crystal; symmetry; theory; remark; predicted bandgap [eV]
orthorhombic KBaAs; #62; ML-HSE06; -; 1.66
monoclinic Pr2CoPtO6; #14; ML-HSE06; 4f levels left out; 3.24
triclinic Ba2Sr2Sc4In6Sn12Pd; #1; ML-HSE06; -; 0.00
C20H28N6O6S2; P-1; ML-HSE06; -; 3.74